Estimated by a model fitted to DFT

[ML-r2SCAN+rVV10] Cmcm TiSi2(001) on P63mc CdS(10-10) (remark: this method failed a lab check: work of separation): work of separation per unit area = 1 J m-2
[ML-r2SCAN+rVV10] Pm3̄m SrTl(110) grown on Fm3̄m Ag(100): work of separation per unit area = 1.7 J m-2
[ML-r2SCAN+rVV10] Pm3̄m NdZn(111) grown on P6₃/mmc MgMoN₂(0001) (remark: this method failed a lab check: work of separation): work of separation per unit area = 2.6 J m-2
[ML-r2SCAN+rVV10] Pm-3m TiIr3(100) on Fm-3m La(110): work of separation per unit area = 3.9 J m-2
[ML-r2SCAN+rVV10] R3̄m Cs₂O(0001) grown on R3̄m KLaO₂(0001): work of separation per unit area = 0.1 J m-2
[ML-r2SCAN+rVV10] Fd3̄m YIr₂(111) grown on P2/c ScTaO₄(010) (remark: this method failed a lab check: work of separation): work of separation per unit area = 1.8 J m-2
[ML-r2SCAN+rVV10] P6̄m2 NbN(101̄1) grown on P6₃/mmc Hf(101̄0): work of separation per unit area = 4 J m-2
[ML-r2SCAN+rVV10] I4̄2m V₃S(110) grown on F4̄3m DyNiSb(100) (remark: this method failed a lab check: work of separation): work of separation per unit area = 2.5 J m-2
[ML-r2SCAN+rVV10] Pnma Ni₂Si(001) grown on Fm3̄m Cs₂ZrCl₆(100) (remark: this method failed a lab check: work of separation): work of separation per unit area = 0.3 J m-2
[ML-r2SCAN+rVV10] F4̄3m YNiSb(110) grown on Pnnm RuSb₂(110): work of separation per unit area = 1.9 J m-2
[ML-r2SCAN+rVV10] I4₁md TaP(001) grown on P6/mmm CoSn(101̄0): work of separation per unit area = 4 J m-2
[ML-r2SCAN+rVV10] Pm3̄m PrMg(110) grown on C2/m Pt₃Si(111̄): work of separation per unit area = 3.5 J m-2
[ML-r2SCAN+rVV10] P6/mmm HfB2(0001) on F-43m InSb(111)A (remark: this method failed a lab check: work of separation): work of separation per unit area = 3 J m-2
[ML-r2SCAN+rVV10] P6̄m2 TaN(101̄1) grown on Fm3̄m MgO(100) (remark: this method failed a lab check: work of separation): work of separation per unit area = 1 J m-2
[ML-r2SCAN+rVV10] Im-3m Li(110) on P2/c InTaO4(010) (remark: this method failed a lab check: work of separation): work of separation per unit area = 2.4 J m-2
[ML-r2SCAN+rVV10] Pm3̄m Ni₃Si(110) grown on R3̄m CuRhO₂(112̄0) (remark: this method failed a lab check: work of separation): work of separation per unit area = 3 J m-2